ML estimates for possibly hypothetical materials

1. Li4Mg2SiSnTe8 (space group I-42m), at 300 K: ML-r²SCAN+rVV10 frequency below which heat is carried (90%) 61.9 cm-1
2. GdVSnO5 (space group P-42m), at 300 K: ML-DFT-r2SCAN frequency below which heat is carried (90%) 215 cm-1
3. CsLaZnS3 (space group Cmcm), at 300 K: ML-r²SCAN+rVV10 frequency below which heat is carried (90%) 132 cm-1
4. nickel phosphorus triselenide (space group C2/m), at 300 K: ML-r²SCAN+rVV10 frequency below which heat is carried (90%) 91 cm-1
5. Li3Co2F7 (space group C2221), at 300 K: ML-r²SCAN+U frequency below which heat is carried (90%) 168 cm-1
6. NdSnF7 (space group P21/c), at 300 K: ML-DFT-r2SCAN frequency below which heat is carried (90%) 129 cm-1
7. Ta(CN2)N (space group C2/m), at 300 K: ML-DFT-r2SCAN frequency below which heat is carried (90%) 180 cm-1
8. SnVF7 (space group P-1), at 300 K: ML-DFT-r2SCAN frequency below which heat is carried (90%) 364 cm-1
9. TlCrP2S7 (space group C2), at 300 K: ML-DFT-r2SCAN frequency below which heat is carried (90%) 258 cm-1
10. Gd3ZnAlS7 (space group P63), at 300 K: ML-DFT-r2SCAN frequency below which heat is carried (90%) 93 cm-1
11. Ca2LaAlTe4 (space group P2/m), at 300 K: ML-r²SCAN+rVV10 frequency below which heat is carried (90%) 97 cm-1
12. magnesium pyrovanadate (space group C2/c), at 300 K: ML-DFT-r2SCAN frequency below which heat is carried (90%) 325 cm-1
13. Zn2SnGeN4 (space group Pmn21), at 300 K: ML-DFT-r2SCAN frequency below which heat is carried (90%) 134 cm-1
14. Ga2TeS2 (space group I41md), at 300 K: ML-r²SCAN+rVV10 frequency below which heat is carried (90%) 98 cm-1
15. La7Be3Sb3O21 (space group Pnma), at 300 K: ML-DFT-r2SCAN frequency below which heat is carried (90%) 153 cm-1
16. nickel metavanadate (space group Pbcn), at 300 K: ML-r²SCAN+U frequency below which heat is carried (90%) 235 cm-1
17. CsCu2F5 (space group Cmce), at 300 K: ML-DFT-r2SCAN frequency below which heat is carried (90%) 229 cm-1
18. LaTeCl (space group P4/nmm), at 300 K: ML-r²SCAN+rVV10 frequency below which heat is carried (90%) 135 cm-1
19. magnesium fluoride (space group P42/mnm), at 300 K: ML-DFT-r2SCAN frequency below which heat is carried (90%) 318 cm-1
20. SrZn2GeS6 (space group P42/nmc), at 300 K: ML-DFT-r2SCAN frequency below which heat is carried (90%) 96 cm-1
21. Mg18Zr5Hg12O40 (space group Pmm2), at 300 K: ML-DFT-r2SCAN frequency below which heat is carried (90%) 292 cm-1
22. SrZr(PO4)2 (space group C2/c), at 300 K: ML-DFT-r2SCAN frequency below which heat is carried (90%) 237 cm-1
23. Ni3Co2O6 (space group I4/mmm), at 300 K: ML-r²SCAN+U frequency below which heat is carried (90%) 224 cm-1
24. BaBiO(SbO4) (space group P-1), at 300 K: ML-DFT-r2SCAN frequency below which heat is carried (90%) 192 cm-1
25. CaTaVO6 (space group P4222), at 300 K: ML-r²SCAN+U frequency below which heat is carried (90%) 205 cm-1
26. CsMgTaO4 (space group I-4), at 300 K: ML-DFT-r2SCAN frequency below which heat is carried (90%) 266 cm-1
27. RaBrCl (space group Cmmm), at 300 K: ML-r²SCAN+rVV10 frequency below which heat is carried (90%) 88 cm-1
28. SrPb(PO4)2 (space group C2/c), at 300 K: ML-DFT-r2SCAN frequency below which heat is carried (90%) 189 cm-1
29. Ag2Al2Se3S (space group C2), at 300 K: ML-r²SCAN+rVV10 frequency below which heat is carried (90%) 169 cm-1
30. MnY2ZrS6 (space group R3), at 300 K: ML-DFT-r2SCAN frequency below which heat is carried (90%) 114 cm-1
31. C3S8 (space group P-1), at 300 K: ML-r²SCAN+rVV10 frequency below which heat is carried (90%) 163 cm-1
32. zinc dichloride (space group Pbcn), at 300 K: ML-DFT-r2SCAN frequency below which heat is carried (90%) 97 cm-1